Formula	Symmetry	System	Method	Total energy change on exchanging the positions of two nearby atoms [eV]
Co2N3P2V4	F-43m	Co–P antisite pair, charge: 0	ML-r²SCAN	2.82